Machine-learning estimates, not calculations

compound  symmetry  system  functional  remark  result
rutile GeO₂  P4₂/mnm, tetragonal  Mnᵢ-Cuᵢ complex  surrogate HSE06  -  pairing energy ((Cuᵢ–Mnᵢ)⁺⁵ formed from Cuᵢ⁺² + Mnᵢ⁺³, > 0 is attractive) -1.32 eV
LiTaO3  R3c  Ge migration by the interstitial mechanism, rhombohedral, charge +2  estimated HSE06  -  migration barrier 1.4 eV
beta-Si₃N₄  P6₃/m, hexagonal  Zr_Si-Ti_Si complex  ML-predicted HSE06  -  pairing energy (neutral pair from neutral constituents, > 0 is attractive) 0.09 eV
zinc-blende GaAs  F-43m, cubic  Si_As-Ca_Ga complex  surrogate HSE06  shallow levels aren't counted  ε(0/-1) − E_v 0.19 eV
4H-SiC  -  Liᵢ-Pd_C complex  estimated HSE06  -  pairing energy ((Pd_C–Liᵢ)⁻¹ formed from Pd_C⁻² + Liᵢ⁺¹, > 0 is attractive) 1.85 eV
2H-WSe₂  -  Mo_W-F_Se complex  ML-predicted HSE06  -  pairing energy (E_F at the CBM, > 0 is attractive) 0.16 eV
alpha-Al₂O₃  -  vanadium interstitial paired with a C interstitial  estimated HSE06  -  pairing energy (neutral pair from neutral constituents, > 0 is attractive) 3.88 eV
zinc-blende ZnTe  -  diffusion of interstitial Cu, charge state 0  estimated HSE06  -  migration barrier 0.25 eV
HfZrO4  Pc  C on Zr's site next to Ta on Hf's site, an ordered alloy  surrogate HSE06  -  pairing energy (E_F at midgap, > 0 is attractive) 0.59 eV
α-quartz SiO₂  -  Be_Si-B_Si complex  ML-estimated HSE06  -  pairing energy ((B_Si–Be_Si)⁺¹ formed from B_Si⁰ + Be_Si⁺¹, > 0 is attractive) 1.58 eV
c-In₂O₃  -  Ta_In-Ca_In complex  ML-estimated HSE06  -  pairing energy (E_F at the CBM, > 0 is attractive) 0.99 eV
rutile SnO₂  -  migration of the Cu_Sn–Vac_Sn pair, charge state -6  surrogate r²SCAN  -  migration barrier 1.95 eV
rhombohedral AlLaO₃  R-3c, rhombohedral  Zr_Al-Mn_La complex  ML-HSE06  shallow levels aren't counted  E_c − ε(0/-1) 0.72 eV
C  Fd-3m, cubic  substitutional vanadium paired with substitutional As  ML-predicted HSE06  -  pairing energy ((As_C–vanadium_C)⁺¹ formed from As_C⁺¹ + vanadium_C⁰, > 0 is attractive) -0.33 eV
ZnGaInO₄  P2/m, monoclinic  Sc_Zn-N_O complex, chemically ordered alloy  ML-estimated HSE06  -  pairing energy (E_F at the VBM, > 0 is attractive) -2 eV
diamond-cubic Ge  Fd-3m, cubic  Naᵢ-Ga_Ge complex  estimated HSE06  -  pairing energy (E_F at the CBM, > 0 is attractive) 0.4 eV
HfO₂  Pca2₁, orthorhombic  Ta_Hf-In_Hf complex  ML-HSE06  -  pairing energy ((In_Hf–Ta_Hf)⁻⁴ formed from In_Hf⁻¹ + Ta_Hf⁻³, > 0 is attractive) -0.25 eV
wurtzite AlN  P63mc  Be on Al's site next to Re on Al's site  ML-HSE06  -  pairing energy ((Be_Al–Re_Al)⁻² formed from Be_Al⁻¹ + Re_Al⁻¹, > 0 is attractive) -0.35 eV
alpha-GaN  -  Fᵢ-As_N complex  ML-HSE06  -  pairing energy ((As_N–Fᵢ)⁺² formed from As_N⁺¹ + Fᵢ⁺¹, > 0 is attractive) 1.42 eV
wurtzite ZnO  P63mc  Ti on Zn's site next to interstitial Li  surrogate HSE06  shallow levels aren't counted  ε(+2/+1) − E_v 2.33 eV
MgO  Fm-3m  Li on Mg's site next to interstitial Cr  estimated HSE06  shallow levels aren't counted  ε(+1/0) − E_v 3.68 eV
diamond cubic Si  -  vanadium interstitial paired with a vacancy  surrogate HSE06  -  pairing energy ((Vac_Si–vanadiumᵢ)⁻¹ formed from Vac_Si⁻¹ + vanadiumᵢ⁰, > 0 is attractive) 3.01 eV
zinc-blende ZnSe  F-43m, cubic  Mg_Zn-Be_Zn complex  ML-estimated HSE06  -  pairing energy ((Be_Zn–Mg_Zn)⁰ formed from Be_Zn⁰ + Mg_Zn⁰, > 0 is attractive) 0.08 eV
zinc-blende CdTe  -  migration of the Ta_Cd–Vac_Cd pair, charge state +1  estimated r²SCAN  -  migration barrier 1.51 eV
cubic Y2O3  Ia-3  Ga on O's site next to interstitial C  estimated HSE06  -  pairing energy ((Ga_O–Cᵢ)⁰ formed from Ga_O⁰ + Cᵢ⁰, > 0 is attractive) 2.08 eV
zircon-type HfSiO₄  -  Mnᵢ-Mo_Hf complex  surrogate HSE06  -  pairing energy ((Mo_Hf–Mnᵢ)⁺³ formed from Mo_Hf⁺¹ + Mnᵢ⁺², > 0 is attractive) -0.18 eV
wurtzite BeO  P63mc  As on O's site next to I on O's site  ML-estimated HSE06  shallow levels aren't counted  ε(+4/+3) − E_v 0.27 eV
3C-GaP  -  W_Ga-Hf_Ga complex  estimated HSE06  -  pairing energy (E_F at the CBM, > 0 is attractive) 0.56 eV
m-ZrO₂  -  Na_Zr-N_O complex  estimated HSE06  -  pairing energy ((N_O–Na_Zr)⁺² formed from N_O⁺³ + Na_Zr⁻¹, > 0 is attractive) 3.34 eV
AlAs  F-43m  Sb migration by the interstitial mechanism, zinc-blende, charge +3  ML-estimated r²SCAN  -  migration barrier 1.62 eV
CaF2  Fm-3m  interstitial K next to interstitial Na  ML-HSE06  shallow levels aren't counted  ε(+2/0) − E_v 8.43 eV
hexagonal La2O3  P-3m1  Cl on O's site next to interstitial N  estimated HSE06  shallow levels aren't counted  ε(+3/+2) − E_v 1.78 eV